Estimated by a model fitted to DFT

crystal; space group; system; theory; binding energy for N_O(-1) + P_Hf(-3) → N_O–P_Hf(-4) [eV]
monoclinic HfO2; P21/c; nearest-neighbor pair of phosphorus substituting for hafnium and nitrogen in place of one oxygen atom; ML-predicted HSE06; -0.5